Values estimated by a neural network for possibly hypothetical materials (not first-principles results).

With ML-r²SCAN+U and HSE06, we obtain for Ca3Sb2Si3O12 [Ia-3d] a reflectance below the gap of 0.092.
Calculations on AcNiPuO6 [P312] with ML-r²SCAN+U+rVV10 and HSE06 yield a reflectance below the gap of 0.138.